C₄H₁₀N₂ (P2₁/c, no. 14) by ML-DFT (r2SCAN) => electronic permittivity by r2SCAN 2.45
calcium aluminum hafnium oxide Ca₂Al₂Hf₂O₉ (Pbcn, no. 60) by ML-DFT (r2SCAN) => electronic permittivity 3.43
titanium manganese oxide TiMnO₄ (Cm, no. 8) by ML-hybrid DFT (HSE06) => electronic permittivity 6.43
C8H20Br2N2 (P21/c) by ML-DFT (r2SCAN) => electronic permittivity 2.61
copper iron tantalum oxide Cu₃Fe₄Ta₆O₂₄ (P1, no. 1) by ML-hybrid DFT (HSE06) => electronic permittivity 5.02
CdSiP₃ (R3̄, no. 148) by ML-hybrid DFT (HSE06) => electronic permittivity 10.2
barium indium titanium sulfide Ba₂InTiS₅ (Cmc2₁, no. 36) by ML-r2SCAN and r2SCAN+rVV10 => electronic permittivity 5.85
indium aluminum arsenide In₇AlAs₈ (F4̄3m, no. 216) by ML-r2SCAN and r2SCAN+rVV10 => electronic permittivity 12.0
Mn₆H₁₂CaO₁₄P₂ (P1̄, no. 2) by ML-hybrid DFT (HSE06) => electronic permittivity 2.82
Cs₂HfCl₅F (P1, no. 1) by ML-hybrid DFT (HSE06) => electronic permittivity 2.63
Na₄As₃PS₁₂ (P2₁/m, no. 11) by ML-hybrid DFT (HSE06) => electronic permittivity 4.41
Tl₂CrCl₃F (Cmmm, no. 65) by ML-hybrid DFT (HSE06) => electronic permittivity 3.84
Ga2ZrO5 (C2/c) by ML-hybrid DFT (HSE06) => electronic permittivity 3.94
δ-AlO(OH) (Pmn2₁, no. 31) by ML-DFT (r2SCAN) => electronic permittivity by r2SCAN 3.01
calcium titanium oxide CaTiO₃ (I4₁md, no. 109) by ML-r2SCANh => electronic permittivity 5.01
strontium lead oxide Sr₃Pb₂O₇ (I4/mmm, no. 139) by ML-hybrid DFT (HSE06) => electronic permittivity 4.33